Estimates for ideal, clean interfaces

Formula	Functional	Remark	Work of separation [J/m²]
orthorhombic CoB(001) deposited on rock-salt KI(110)	ML-predicted r2SCAN+rVV10	this method failed a lab check: work of separation	0.71
PbFCl-type CaHBr(001) deposited on orthorhombic LaFeO3(100)	ML-predicted r2SCAN+rVV10	-	0.33